Calculated results with some random noise added

* ferroelectric orthorhombic HfO2, Al on Hf's site next to Mg on Hf's site: approximate HSE06 (remark: the host may rearrange around Al_Hf–Mg_Hf(-1)) -1/-3 level, VBM-referenced 1.4 eV